# Estimates from a network trained on simulations for real and hypothetical materials (not calculations)

ML-r2SCAN run on ordered BeCd1.5Hg1.5CuS5 [R3m] finished: mean κ_lat at room temperature with no phonon–isotope scattering (r2SCAN phonon BTE) = 1.24 W/mK
ML-r2SCAN run on TmCrO4Cl [C2/m], at 300 K finished: isotopically pure lattice thermal conductivity = 2.03 W/mK
ML-r2SCAN run on Nd8BiCr7O24 [P-1], at 300 K finished: isotopically pure lattice thermal conductivity = 4.8 W/mK
ML-r2SCAN run on Zr2Pd2AlSb [I-42d], at 300 K finished: isotopically pure lattice thermal conductivity = 12.3 W/mK
ML-r2SCAN run on Nd6Mg3O2N2Se6F2 [I-4], at 300 K finished: isotopically pure lattice thermal conductivity = 1.77 W/mK
ML-r2SCAN run on La3NbO7 [P-1], at T = 300 K finished: isotopically pure lattice thermal conductivity = 2.37 W/mK
ML-r²SCAN+rVV10 run on CdGaSbSe [Pca2_1] finished: mean κ_lat at room temperature with no phonon–isotope scattering (r2SCAN phonon BTE) = 5.3 W/mK
ML-r2SCAN run on NaTaW2ON4 [P-6c2], temperature: 300 finished: mean κ_lat at room temperature with no phonon–isotope scattering (r2SCAN phonon BTE) = 32.3 W/mK